Zr2AgSi2 (P4/mbm) / ML-PBEsol / Young's modulus 200 GPa
orthorhombic Ti-Zn-Ga-Al compound TiZnGaAl (Pmmm, No. 47) / ML-r2SCAN / Young's modulus 210 GPa
tetragonal BeCa4Sb2Te2 (P4_2/mmc, No. 131) / ML-r2SCAN+rVV10 / Young's modulus 69 GPa
hexagonal Ca2Te3O8 (P6_3mc, No. 186) / ML-r2SCAN / Young's modulus 46 GPa
orthorhombic Ce2Ge3Si (Imm2, No. 44) / ML-r2SCAN / Young's modulus 81 GPa
orthorhombic La2Cu2O5 (lanthanum copper oxide) (Pnma, No. 62) / ML-r2SCAN+U / Young's modulus 119 GPa
orthorhombic Nd-Nb-Cu-Bi compound NdNbCu2Bi2 (Pmn2_1, No. 31) / ML-r2SCAN / Young's modulus 103 GPa
orthorhombic Ti3Ni4Si4 (titanium nickel silicide) (Immm, No. 71) / ML-r2SCAN / Young's modulus 288 GPa
orthorhombic Mg-Pt-Zn compound MgPtZn2 (Pmmn, No. 59) / ML-r2SCAN / Young's modulus 101 GPa
monoclinic LiMg3CrO5 (lithium magnesium chromium oxide) (Cm, No. 8) / ML-r2SCAN+U+rVV10 / Young's modulus 295 GPa
SrBi3 (Pm-3m) / ML-r2SCAN+rVV10 / Young's modulus 37 GPa
hexagonal Cu-Au-Al compound CuAuAl (P-62m, No. 189) / ML-r2SCAN / Young's modulus 105 GPa